Estimates, from a fitted model

Columns: ML-estimated atomic volume [Å³]; ML-estimated shear modulus [GPa]
CoSbSe: 18.25 75
Tm0.95Gd0.05: 30.2 29
KMg2V2HO8: 12.54 37
Li2Ca3Si4O12: 12.04 48
Ba2P: 38.4 13
Ta0.3Ti0.7Se2: 21.8 23
TmFeAs3: 17.86 59
Li3InSb2: 23.0 24
Na2LaH2ClNF3: 14.41 20
Pb3Ce2Te5O15F2: 16.28 28
zinc hydride: 11.14 16
Y7Sn2: 29.7 31
K2V2H2O7: 13.93 15
LiFeTe2O8: 11.24 64
YbAg5 (space group P6/mmm, no. 191): 19.87 27
KMn0.9Cd0.1Ag3C6N6: 19.37 9
BaMn0.01Cd0.99SbF: 25.6 20
Li2NiN4Cl4O3: 17.38 10
CdH4In5O2N3: 14.40 29
K2Hg2O3: 20.7 13
Ba4YBi3O12: 16.29 51
YbMgTe (space group Pnma, no. 62): 28.3 26
InTi4S8: 19.83 28
La4Co3: 25.4 14
VGeBrO3: 15.43 32
CaGdBiO4: 15.41 41
LiLa2HC3: 14.78 39
TlVSn3O6: 16.91 23
NbHCl: 15.14 25
Ga2SrS4: 23.6 24
La2P5H9C4S15: 18.53 10
NaSnP0.95As0.05S4: 24.1 12